Surrogate-model predictions

| crystal | theory | remark | result |
|---|---|---|---|
| P4/mbm Nb3Si2(111) on P4/mmm MnIr(112) | ML-predicted r2SCAN+rVV10 | - | interface separation energy 4.01 J m-2 |
| Pm-3m MgAu(110)/Fm-3m AgBr(100) interface | ML-predicted r2SCAN+rVV10 | this method failed a lab check: work of separation | interface separation energy 0.97 J m-2 |
| Ce(001) on BaO(110) (rock salt structure) | ML-predicted r2SCAN+rVV10 | this method failed a lab check: a work of adhesion's change between two substrates | work of interfacial separation per unit area 1.6 J m-2 |
| Pm-3m TiIr3(110)/R-3m Bi2GeTe4(0001) interface | ML-predicted r2SCAN+rVV10 | this method failed a lab check: work of separation | interface separation energy 2.29 J m-2 |
| La(001) on Sn-ended Zr2SnC(0001) (211 MAX structure) | ML-predicted r2SCAN+rVV10 | this method has passed no lab check, and failed one on pairs that react | work of interfacial separation per unit area 2.7 J m-2 |
| Pm-3m KZnF3(100)/P-3m1 Sm2O2Se(01-11) interface | ML-predicted r2SCAN+rVV10 | - | interface separation energy 1.01 J m-2 |
| I4/mmm NbGa3(101) on I4/mcm Hf2Si(211) | ML-predicted r2SCAN+rVV10 | - | interface separation energy 3.38 J m-2 |
| Fm-3m Co2FeAl(110) on Fm-3m Ba2MgWO6(111) | ML-predicted r2SCAN+rVV10 | this method failed a lab check: work of separation | interface separation energy 0.77 J m-2 |